Rough figures, taken from calculations and perturbed at random

Within approximate HSE06, Al on Hf's site next to Ta on Hf's site in monoclinic HfO2 in P21/c is found to have an association energy for Al_Hf⁻¹ + Ta_Hf⁻¹ → (Al_Hf-Ta_Hf)⁻² (energy released on pairing) of 0.19 eV.
Within approximate HSE06, the Mg_Ga–Be_Ga pair in monoclinic gallium oxide is found to have an association energy for Be_Ga⁰ + Mg_Ga⁰ → (Be_Ga-Mg_Ga)⁰ (energy released on pairing) of 1.18 eV.
Within approximate r2SCAN, calcium hopping between interstitial positions in β-silicon nitride (2+ charge state) is found to have a migration energy barrier along the [0 0 1] direction of 0.09 eV.
The Cr_i–C_Si pair in silicon was studied in approximate HSE06, where its association energy for neutral pair from neutral constituents (energy released on pairing) equals 0.14 eV.
Vacancy-assisted diffusion of substitutional lanthanum on aluminum sites in aluminum nitride (3- charge state) was studied in approximate r2SCAN, where its migration barrier in the (0 0 1) plane equals 3.11 eV.
Gold hopping between interstitial positions in orthorhombic disilicon dinitride oxide (1+ charge state) was studied in approximate r2SCAN, where its migration energy barrier along the [0 0 1] direction equals 0.63 eV.
Within approximate r2SCAN, vacancy-assisted diffusion of substitutional calcium on zinc sites in zinc oxide (2- charge state) is found to have a migration barrier in the (0 0 1) plane of 0.95 eV.
Within approximate HSE06, N on Ge's site next to Si on Ge's site in diamond-cubic Ge in Fd-3m is found to have an acceptor ionization energy (-1/0) of -0.19 eV.
Within approximate HSE06, the Si_In–C_O pair in c-indium oxide (remark: C_O–Si_In(+3) has rearranged away from the named sites; at or just beyond a band edge in HSE06) is found to have a (0/+3) thermodynamic transition level above the valence band edge of 2.6 eV.
The Si_C–P_C pair in cubic diamond (carbon) was studied in approximate HSE06, where its association energy for P_C⁺¹ + Si_C⁰ → (P_C-Si_C)⁺¹ (energy released on pairing) equals -1.86 eV.
Within approximate HSE06, Sn migration by the interstitial mechanism in GaP in F-43m (zinc-blende, charge 0) is found to have a 3D migration energy barrier Em of 1.17 eV.
Within approximate HSE06, the N_i–P_N pair in gallium nitride is found to have an association energy for EF = Ev + Eg/2 (energy released on pairing) of -0.07 eV.
Within approximate HSE06, the Va_O–Al_Sn pair in rutile tin dioxide is found to have an association energy for neutral pair from neutral constituents (energy released on pairing) of 3.09 eV.
A vacancy of O next to a vacancy of Sr in tetragonal SrTiO3 in I4/mcm was studied in approximate HSE06 (remark: sensitive to the host's soft mode; the perfect host can distort, which the reference lacks; the host may rearrange around v_O–v_Sr(+2)), where its (0/+2) thermodynamic transition level above the valence band edge equals 0.82 eV.
Within approximate HSE06, the Va_Ga–In_Ga pair in gallium arsenide (remark: In_Ga–v_Ga can rearrange into a lower defect; v_Ga can rearrange into a lower defect) is found to have an association energy for In_Ga⁰ + Va_Ga⁻¹ → (In_Ga-Va_Ga)⁻¹ (energy released on pairing) of -0.16 eV.
Helium hopping between interstitial positions in molybdenum was studied in approximate r2SCAN, where its 3D migration energy barrier Em equals 0.15 eV.
A vacancy of O next to a vacancy of Y in cubic Y2O3 in Ia-3 was studied in approximate HSE06, where its (-2/-1) thermodynamic transition level above the valence band edge equals 4.16 eV.
Al on Zn's site next to interstitial F in InGaZnO4 in P2/m (an ordered alloy) was studied in approximate HSE06 (remark: the host may rearrange around Al_Zn–F_i(+1); F_i can rearrange into a lower defect), where its association energy for Al_Zn⁺¹ + F_i⁰ → (Al_Zn-F_i)⁺¹ (energy released on pairing) equals 0.37 eV.
The Cl_C–As_Si pair in 4H-silicon carbide in P6_3mc was studied in approximate HSE06, where its association energy for As_Si⁺¹ + Cl_C⁺¹ → (As_Si-Cl_C)⁺² (energy released on pairing) equals 0.8 eV.
Within approximate HSE06, the Y_Al–N_O pair in α-alumina in R-3c (remark: N_O–Y_Al(+4) may not be converged; the host may rearrange around N_O–Y_Al(+4)) is found to have an association energy for N_O⁺³ + Y_Al⁺¹ → (N_O-Y_Al)⁺⁴ (energy released on pairing) of 0.79 eV.
Within approximate HSE06, the F_i–Sn_Si pair in low quartz (silica) (remark: Sn_Si–F_i can rearrange into a lower defect) is found to have an acceptor ionization energy (-1/0) of 2.31 eV.
The N_O–Al_Zr pair in ordered Hf0.5Zr0.5O2 in Pc (an ordered alloy) was studied in approximate HSE06 (remark: the host may rearrange around Al_Zr–N_O(+4)), where its (+3/+4) thermodynamic transition level below the conduction band edge equals 4.24 eV.
Within approximate HSE06, the Va_O–Ga_Ge pair in rutile germanium dioxide is found to have an association energy for Ga_Ge⁻¹ + Va_O⁰ → (Ga_Ge-Va_O)⁻¹ (energy released on pairing) of 0.31 eV.
The O_N–C_B pair in h-boron nitride was studied in approximate HSE06, where its donor ionization energy (0/+1) equals 3.31 eV.